GaPd2La (Pna21, No. 33); ML-DFT (r2SCAN); B 95 GPa
AlBeMnFe2Nb2Si (P4/mbm, No. 127); ML-DFT (r2SCAN); spin polarization ratio at the Fermi energy (absolute value) 0.4 %